Surrogate-model predictions

| compound | symmetry | system | method | remark | result |
|---|---|---|---|---|---|
| 4H-SiC | P63mc | P on Si's site next to a vacancy of C | estimated HSE06 | shallow levels aren't counted | (+1/0) defect level above the top of the valence band 1.88 eV |
| α-quartz silicon dioxide | P3<sub>2</sub>21 | defect pair of beryllium at an interstitial site and sodium at an interstitial site | ML-HSE06 | shallow levels aren't counted | (+3/+1) defect level above the top of the valence band 3.75 eV |